Estimates for ideal, clean interfaces

According to ML-r²SCAN+rVV10, the scheelite-type hafnium germanate (001)/molybdenum(110) interface (remark: this method failed a lab check: a work of adhesion's change between two substrates) has a work of separation of 2.42 J/m².
According to ML-r²SCAN+rVV10, the SmRh(100)/trigonal germanium dioxide (01$\bar{1}$1) interface (remark: this method failed a lab check: work of separation) has a work of separation of 3.68 J/m².
According to ML-r²SCAN+rVV10, the Nb$_2$Se$_9$(001)/thorium tetrachloride (001) interface has a work of separation of 0.24 J/m².
At the ML-r²SCAN+rVV10 level, I4/mmm HfH2(101) on Ibam SiS2(010) (remark: this method failed a lab check: work of separation) shows a work of separation of 0.36 J/m².
According to ML-r²SCAN+rVV10, the MgPd(100)/SiGe(110) interface (remark: this method failed a lab check: work of separation) has a work of separation of 2.71 J/m².
At the ML-r²SCAN+rVV10 level, the RbSmS$_2$(10$\bar{1}$1)/yttrium fluorosulfide (10$\bar{1}$0) interface shows a work of separation of 0.6 J/m².
According to ML-r²SCAN+rVV10, the matlockite-type bismuth oxychloride (001)/lead(001) interface (remark: this method failed a lab check: a work of adhesion's change between two substrates) has a work of separation of 0.33 J/m².
According to ML-r²SCAN+rVV10, the holmium monosulfide (100)/SrTl(110) interface has a work of separation of 1.06 J/m².